# Values estimated by a neural network for possibly hypothetical materials (not calculations)

ordered Ba0.25Ca0.75O2 (space group P-4c2), at 300 K by ML-DFT (r2SCAN) → isotopically pure lattice thermal conductivity 2.8 W/(m K)
ReTe2Cl12 (space group I4/m), temperature: 300 by ML-r2SCAN+rVV10 → mean lattice thermal conductivity with one isotope of each element at 300 K by the Boltzmann equation in r2SCAN 0.6 W/(m K)
In5Se5Br (space group Pmn21), at 300 K by ML-DFT (r2SCAN) → isotopically pure lattice thermal conductivity 0.5 W/(m K)
NiB4O7 (space group Cmcm), at 300 K by ML-r2SCAN+U → isotopically pure lattice thermal conductivity 35 W/(m K)
SrCu3Sn4O12 (space group Im-3), at 300 K by ML-DFT (r2SCAN) → isotopically pure lattice thermal conductivity 15 W/(m K)
ZrSi2O6 (space group P42/mnm), temperature: 300 by ML-DFT (r2SCAN) → mean lattice thermal conductivity with one isotope of each element at 300 K by the Boltzmann equation in r2SCAN 11 W/(m K)
Cs8KNb7O22 (space group I4/m), at 300 K by ML-DFT (r2SCAN) → isotopically pure lattice thermal conductivity 0.6 W/(m K)
Li2MgF4 (space group P4122), temperature: 300 by ML-r2SCAN+rVV10 → mean lattice thermal conductivity with one isotope of each element at 300 K by the Boltzmann equation in r2SCAN 5 W/(m K)
Ni3PbO8 (space group R-3m), temperature: 300 by ML-DFT (r2SCAN) → mean lattice thermal conductivity with one isotope of each element at 300 K by the Boltzmann equation in r2SCAN 40 W/(m K)
BaThN2 (space group P63/mmc) by ML-DFT (r2SCAN) → mean lattice thermal conductivity with one isotope of each element at 300 K by the Boltzmann equation in r2SCAN 4 W/(m K)
SrZn2MoN4 (space group Pmn21), at 300 K by ML-DFT (r2SCAN) → isotopically pure lattice thermal conductivity 6 W/(m K)
Li2Mn5Tl2CrF18 (space group P-1), at 300 K by ML-r2SCAN+U → isotopically pure lattice thermal conductivity 0.9 W/(m K)
MgMnY4S8 (space group P-1), at 300 K by ML-DFT (r2SCAN) → isotopically pure lattice thermal conductivity 2.3 W/(m K)
Ba2RaGePdO7 (space group P-1), at 300 K by ML-DFT (r2SCAN) → isotopically pure lattice thermal conductivity 1.6 W/(m K)
YScV2O8 (space group I-4m2), at 300 K by ML-DFT (r2SCAN) → isotopically pure lattice thermal conductivity 2.8 W/(m K)
CuCoS2 (space group R-3m), at 300 K by ML-r2SCAN+U → isotopically pure lattice thermal conductivity 33 W/(m K)